{"formula": "Pd₆Zn₂Bi", "sg": "C2/m", "xc": "ML-r2SCAN", "energy of formation [eV per atom]": -0.3}
{"formula": "largely disordered La on amorphous ZrO2", "xc": "ML-r2SCAN", "remark": "a learned potential made the glass", "unrelaxed work of separation [J/m²]": 4.2}
{"formula": "LiLuTeS", "sg": "P3m1", "case": "at 300 kelvin", "xc": "ML-r²SCAN+rVV10", "isotopically pure lattice thermal conductivity [W/(m K)]": 8}
{"formula": "BaSi4O9", "sg": "P-6c2", "case": "Cl on O's site, in the growth that favours it most", "xc": "ML-r²SCAN with HSE06 band edges", "remark": "further charges may be stable", "formation energy with Fermi level in mid gap [eV]": 2.4}
{"formula": "Sr₂ZnSnN (130) surface", "sg": "P2₁/m", "xc": "ML-r²SCAN+rVV10", "work function [eV]": 3.3}
{"formula": "a-Ge₁₁As₂₃S₆₆ (at.%)", "xc": "ML-r²SCAN+D3", "remark": "a learned potential made the glass", "predicted gap without tail states [eV]": 2.3}
{"formula": "chalcopyrite AgInTe₂(001) with a face-centered cubic Au(111) overlayer", "xc": "ML-r²SCAN+rVV10 with HSE06 band edges", "remark": "this method failed a lab check", "electron barrier [eV]": 0.5}
{"formula": "a-(Al₂O₃)₀.₃₇(SiO₂)₀.₄₃₈(TiO₂)₀.₁₉₂", "xc": "an ML model of a learned potential", "density [g/cm³]": 2.7}